ML estimates for materials that may not exist (not calculations).

formula  symmetry  system  method  result
Cs4ZnSeS2  P-1  (01-1) face  ML-r2SCAN  surface energy γ 0.2 J/m^2
LiEuYSe3  C2/m  -  ML-r2SCAN  predicted band gap 0.0 eV